Neural-network predictions for known or invented materials (not simulated directly).

compound & space group & case & method & result \\
\hline
tetragonal CdCu2SiTe4 & I-42m & temperature: 300 & ML-r2SCAN & isotope-pure κ_ph at T = 300 K, averaged over directions (BTE, r2SCAN) 5.0 W m-1 K-1 \\
triclinic FeLa2CaO6 & P-1 & at a temperature of 300 K & ML-r²SCAN+U & lattice thermal conductivity without isotope scattering 2.57 W m-1 K-1 \\
tetragonal Mo2InZn3Ta3 & I4/mmm & - & ML-r²SCAN, from the Fermi surface & mean plasma energy ħω_p 3.28 eV \\
orthorhombic Ru2Fe3Nb30Mn25 & Immm & - & ML-r2SCAN & predicted band gap 0.00 eV \\